Values estimated by a neural network for known or invented materials

When Si5Sn10Ge5As12P8 (I-4) is calculated with ML-r²SCAN, the stiffness coefficient c13 is 28 GPa.

We ran ML-r²SCAN on Hf3NiC2 (P63/mmc) and found that its stiffness coefficient c13 is 102 GPa.